1. amorphous Si62Al33Ni5 oxynitride with 12% N: ML-r²SCAN+rVV10 (remark: a learned potential made the glass) Young's modulus 103 GPa
2. a-Fe23Te30Se47 (at.%): ML-r²SCAN+rVV10 (remark: a learned potential made the glass) Young's modulus 22 GPa
3. amorphous Al10B82Se8: ML-r²SCAN+rVV10 (remark: a learned potential made the glass) Young's modulus 174 GPa
4. amorphous Ti72N24P4 at 2.603 g/cm³: ML-r²SCAN+rVV10 (remark: a learned potential made the glass) Young's modulus 195 GPa
5. ZrO2-In2O3 glass (molar ratio 96.4:3.6): ML-r²SCAN+rVV10 (remark: a learned potential made the glass) Young's modulus 139 GPa
6. amorphous Nb53Ga34La13 oxide: ML-r²SCAN+rVV10 (remark: a learned potential made the glass) Young's modulus 78 GPa
7. Zr50Co44B6 metallic glass (at.%): ML-DFT (r2SCAN) (remark: a learned potential made the glass; the modulus is about 15% above a fully relaxed glass's) Young's modulus 93 GPa
8. a-Al6Si44N38H12 (at.%, 2.639 g/cm3): ML-r²SCAN+rVV10 (remark: a learned potential made the glass) Young's modulus 180 GPa
9. a-Co86N14 (at.%, 2.512 g/cm3): ML-r²SCAN+rVV10 (remark: a learned potential made the glass) Young's modulus 204 GPa
10. amorphous La48Hf41Ti11 oxide: ML-r²SCAN+rVV10 (remark: a learned potential made the glass) Young's modulus 103 GPa
11. a-(Nb2O5)0.266(TiO2)0.367(WO3)0.367: ML-r²SCAN+rVV10 (remark: a learned potential made the glass) Young's modulus 58 GPa
12. a-(Ta2O5)0.297(B2O3)0.266(HfO2)0.438: ML-r²SCAN+rVV10 (remark: a learned potential made the glass) Young's modulus 85 GPa